Estimates, from a fitted model

ML-estimated Debye temperature [kelvins]
lithium scandium silver selenide (Li0.03ScAg0.27Se2), 226
Dy2O5, 401
W6Ge6Tb, 408
Yb-Ag-Tl compound YbAg4Tl, 176
Pr-Co-Ga compound Pr2CoGa8, 320
Hf-Au-Ag compound HfAu2.2Ag2.8, 212
Y-V-Sn compound Y3V8Sn4, 293
gallium silicide (Ga3Si5), 417